Estimates for ideal, clean interfaces

## Fd-3m Y₂Ti₂O₇(100)/Fm-3m SnTe(100)
surrogate r2SCAN+rVV10 results
work of separation per unit area: 0.5 J m⁻²

## Fd-3m Ge(100)/P-3m1 Pr₂O₂S(0001)
surrogate r2SCAN+rVV10 results
work of separation per unit area: 0.79 J m⁻²

## Cmcm CrB(021) on Pm-3m PrB6(111)
surrogate r2SCAN+rVV10 results
work of separation per unit area: 3.98 J m⁻²

## Pm-3m CsBr(110)/P2₁ Te₂O₅(001)
surrogate r2SCAN+rVV10 results
work of separation per unit area: 0.39 J m⁻²

## I4/mcm Hf₂Si(001)/P4/nmm TaMoN(001)
surrogate r2SCAN+rVV10 results
work of separation per unit area: 2.86 J m⁻²

## I4₁md NbAs(101)/Pbcn AlTaO₄(010)
surrogate r2SCAN+rVV10 results
remark: this method failed a lab check: work of separation
work of separation per unit area: 1.15 J m⁻²

## Pm-3m SrTl(110)/Pnnm RuSb₂(010)
surrogate r2SCAN+rVV10 results
remark: this method failed a lab check: work of separation
work of separation per unit area: 1.46 J m⁻²

## Fm-3m Cu(100)/F-43m DyNiSb(100)
surrogate r2SCAN+rVV10 results
remark: this method failed a lab check: work of separation
work of separation per unit area: 2.4 J m⁻²

## R-3m SrSn2As2(0001) on R-3m HgIn(01-12)
surrogate r2SCAN+rVV10 results
work of separation per unit area: 0.58 J m⁻²

## Pnma NiSi(001)/I-42m Zr₃GeO₈(001)
surrogate r2SCAN+rVV10 results
remark: this method failed a lab check: work of separation
work of separation per unit area: 1.99 J m⁻²

## La(111) on top of Zr-terminated Zr₂SnC(0001) (211 MAX structure)
surrogate r2SCAN+rVV10 results
remark: this method has passed no lab check, and failed one on pairs that react
interface separation energy: 2.47 J m⁻²

## Pbcn Mo₂C(101)/P6₃/mmc Ru₂B₃(10-12)
surrogate r2SCAN+rVV10 results
work of separation per unit area: 4.87 J m⁻²

## I4/mmm Pt₂Si(101)/Cmcm LaRh(001)
surrogate r2SCAN+rVV10 results
work of separation per unit area: 2.79 J m⁻²

## R-3m Sb₂Te₃(0001)/Pnma MgB₄(100)
surrogate r2SCAN+rVV10 results
work of separation per unit area: 0.47 J m⁻²

## Fm-3m ScSe(100)/Pa-3 PdAs₂(100)
surrogate r2SCAN+rVV10 results
work of separation per unit area: 1.77 J m⁻²

## Immm RbO(001)/I-42m Cu₂HgSiTe₄(001)
surrogate r2SCAN+rVV10 results
work of separation per unit area: 0.3 J m⁻²

## P63/mmc PtSn(10-10) on Pnma NiSi(001)
surrogate r2SCAN+rVV10 results
work of separation per unit area: 2.16 J m⁻²

## P4/mmm PdHg(101) on P63/mmc Ti2AlN(0001)
surrogate r2SCAN+rVV10 results
work of separation per unit area: 3.87 J m⁻²

## P2₁/m MoTe₂(001)/P6₃/mmc Hf(10-10)
surrogate r2SCAN+rVV10 results
work of separation per unit area: 1.71 J m⁻²

## P6₃/mmc Ru(10-11)/P-62m Pd₂Si(11-21)
surrogate r2SCAN+rVV10 results
work of separation per unit area: 4.25 J m⁻²

## Pm-3m VRh3(100) on Cmcm Ta3N5(110)
surrogate r2SCAN+rVV10 results
remark: this method failed a lab check: work of separation
work of separation per unit area: 3.1 J m⁻²

## I-4 Ti₃Ge(110)/I4₁md NbAs(001)
surrogate r2SCAN+rVV10 results
work of separation per unit area: 4.96 J m⁻²

## P-6m2 TaN(10-10)/I4/mmm Ba₂PbO₄(001)
surrogate r2SCAN+rVV10 results
remark: this method failed a lab check: work of separation
work of separation per unit area: 1.22 J m⁻²

## P6₃/mmc Zn(0001)/I-4 Ni₃P(100)
surrogate r2SCAN+rVV10 results
work of separation per unit area: 2.46 J m⁻²